Approximate values from a learned model for real and hypothetical materials (not simulated directly)

At the ML-DFT (r2SCAN) level, Au₂C₃S₃ (space group P1̄, No. 2) shows a F_vib(298 K) of 38 meV/atom.

According to ML-r2SCAN+rVV10, Mg₂Zn₅Te₄Se₃ (space group P1̄, No. 2) has a F_vib(298 K) of -37 meV/atom.

According to ML-r2SCAN+rVV10, YZnAsO (space group R3̄m, No. 166) has a F_vib(298 K) of -5 meV/atom.

At the ML-DFT (r2SCAN) level, Sr3Co2Zn2As4 (space group Cc) shows a F_vib(298 K) of -34 meV/atom.

According to ML-DFT (r2SCAN), ScAl4VO10 (space group Cm) has a F_vib(298 K) of 69 meV/atom.

According to ML-r2SCAN+rVV10, GaAlSb₂ (space group R3m, No. 160) has a F_vib(298 K) of -25 meV/atom.

At the ML-DFT (r2SCAN) level, Y₂Zn₂TaN₅ (space group Pm, No. 6) shows a F_vib(298 K) of 31 meV/atom.

According to ML-DFT (r2SCAN), Zn₂PN₃ (space group P6₃mc, No. 186) has a F_vib(298 K) of 66 meV/atom.

At the ML-DFT (r2SCAN) level, CeTiAl₂Cu₄Pt (space group P6₃/mmc, No. 194) shows a F_vib(298 K) of -19 meV/atom.

According to ML-DFT (r2SCAN), BaSr₃Ce₄O₁₃ (space group P1̄, No. 2) has a F_vib(298 K) of 10 meV/atom.

According to ML-r2SCAN+U, Mn₅As₂O₈F₄ (space group Pm, No. 6) has a F_vib(298 K) of 29 meV/atom.

At the ML-DFT (r2SCAN) level, double perovskite Nd₂MgIrO₆ shows a F_vib(298 K) of 32 meV/atom.